Machine-learning estimates, not calculations

[ML-estimated r2SCAN+rVV10] cubic SrTl (100)/hexagonal InN (10-10) interface (remark: this method failed a lab check: work of separation): ideal work of separation (W_sep) = 1.75 J/m2
[ML-estimated r2SCAN+rVV10] tetragonal Hf2Si (211)/rhombohedral Pt3Te4 (0001) interface: ideal work of separation (W_sep) = 1.73 J/m2
[ML-estimated r2SCAN+rVV10] stannite-type Cu2CdGeTe4 (001)/chalcopyrite CuInTe2 (001) interface: ideal work of separation (W_sep) = 0.65 J/m2
[ML-estimated r2SCAN+rVV10] cubic V3Ge (100)/cubic TiN (100) interface: ideal work of separation (W_sep) = 2.71 J/m2
[ML-estimated r2SCAN+rVV10] cubic RuAl (100)/cubic RuSi (100) interface (remark: this method failed a lab check: work of separation): ideal work of separation (W_sep) = 4.94 J/m2
[ML-estimated r2SCAN+rVV10] tetragonal Sr3Ti2O7 (001)/tetragonal Cu2ZnGeSe4 (001) interface: ideal work of separation (W_sep) = 0.85 J/m2
[ML-estimated r2SCAN+rVV10] ReO3-type UO3 (110)/orthorhombic YAlO3 (100) interface: ideal work of separation (W_sep) = 1.38 J/m2
[ML-estimated r2SCAN+rVV10] cubic ZrN (100)/monoclinic In2Ge2O7 (010) interface (remark: this method failed a lab check: work of separation): ideal work of separation (W_sep) = 2.24 J/m2
[ML-estimated r2SCAN+rVV10] cubic Fe4N (110)/orthorhombic GdAlO3 (001) interface (remark: this method failed a lab check: work of separation): ideal work of separation (W_sep) = 2.66 J/m2
[ML-estimated r2SCAN+rVV10] monoclinic TaSe3 (001)/hexagonal SrIn2P2 (0001) interface (remark: this method failed a lab check: work of separation): ideal work of separation (W_sep) = 1.12 J/m2
[ML-estimated r2SCAN+rVV10] cubic PtSn2 (110)/hcp Er (10-11) interface: ideal work of separation (W_sep) = 2.73 J/m2
[ML-estimated r2SCAN+rVV10] cubic SrMg (100)/cubic KBr (100) interface (remark: this method failed a lab check: work of separation): ideal work of separation (W_sep) = 0.24 J/m2
[ML-estimated r2SCAN+rVV10] trigonal SnSe2 (0001)/tetragonal LuPO4 (100) interface: ideal work of separation (W_sep) = 0.26 J/m2
[ML-estimated r2SCAN+rVV10] P-3m1 Ta2C(01-11) on Pm-3m YMg(110): ideal work of separation (W_sep) = 2.68 J/m2
[ML-estimated r2SCAN+rVV10] C2/m NbSb2(10-1) on P41212 TeO2(100) (remark: this method failed a lab check: work of separation): ideal work of separation (W_sep) = 0.36 J/m2
[ML-estimated r2SCAN+rVV10] rhombohedral Bi3Se4 (0001)/tetragonal VNi3 (101) interface: ideal work of separation (W_sep) = 2.91 J/m2
[ML-estimated r2SCAN+rVV10] F-43m TiPtGe(100) on Pa-3 PtAs2(100): ideal work of separation (W_sep) = 2.49 J/m2
[ML-estimated r2SCAN+rVV10] bcc Cr (100)/B1 HoS (100) interface: ideal work of separation (W_sep) = 1.64 J/m2
[ML-estimated r2SCAN+rVV10] hexagonal Sm (0001)/cubic GaN (111)A interface (remark: this method failed a lab check: work of separation): ideal work of separation (W_sep) = 3.64 J/m2
[ML-estimated r2SCAN+rVV10] tetragonal MoB (001)/tetragonal Ni3P (110) interface: ideal work of separation (W_sep) = 3.29 J/m2
[ML-estimated r2SCAN+rVV10] tetragonal ZrH2 (101)/hexagonal Pm (0001) interface: ideal work of separation (W_sep) = 1.96 J/m2
[ML-estimated r2SCAN+rVV10] I4/mmm TiAl3(112) on I4/mmm Pa(101): ideal work of separation (W_sep) = 2.98 J/m2
[ML-estimated r2SCAN+rVV10] tetragonal Nb4O5 (100)/cubic PbS (110) interface (remark: this method failed a lab check: work of separation): ideal work of separation (W_sep) = 1.89 J/m2
[ML-estimated r2SCAN+rVV10] Pm-3m YbIn(100) on P63/mmc NiSb(10-10): ideal work of separation (W_sep) = 2 J/m2
[ML-estimated r2SCAN+rVV10] cubic Ir (100)/cubic perovskite KMgH3 (100) interface (remark: this method failed a lab check: work of separation): ideal work of separation (W_sep) = 1.37 J/m2
[ML-estimated r2SCAN+rVV10] rhombohedral NiS (02-21)/tetragonal BaWO4 (001) interface (remark: this method failed a lab check: work of separation): ideal work of separation (W_sep) = 0.44 J/m2
[ML-estimated r2SCAN+rVV10] Pnma TiB(001) on Fm-3m Tl2PtCl6(100) (remark: this method failed a lab check: work of separation): ideal work of separation (W_sep) = 1.8 J/m2
[ML-estimated r2SCAN+rVV10] cubic SrTl (110)/hexagonal Zr5Al3C (10-10) interface: ideal work of separation (W_sep) = 1.91 J/m2
[ML-estimated r2SCAN+rVV10] face-centered cubic Pd (100)/B1 LuN (100) interface (remark: this method failed a lab check: work of separation): ideal work of separation (W_sep) = 2.49 J/m2
[ML-estimated r2SCAN+rVV10] hexagonal Ru7B3 (0001)/orthorhombic Zr2Se (010) interface: ideal work of separation (W_sep) = 4.37 J/m2
[ML-estimated r2SCAN+rVV10] body-centered cubic Nb (110)/D8m W5Si3 (100) interface: ideal work of separation (W_sep) = 3.5 J/m2
[ML-estimated r2SCAN+rVV10] Ga (010) on a matlockite-type BiOCl (001) substrate (remark: this method failed a lab check: a work of adhesion's change between two substrates): separation work = 0.32 J/m2